Estimated by a model fitted to DFT

Hf3Si2 (100) on Na3Sb (10-10) by surrogate r²SCAN+rVV10 (remark: this method failed a lab check: work of separation) => interfacial work of separation 1.17 J/m2
SrSn (010) on Ti3SiC2 (0001) by surrogate r²SCAN+rVV10 => interfacial work of separation 1.79 J/m2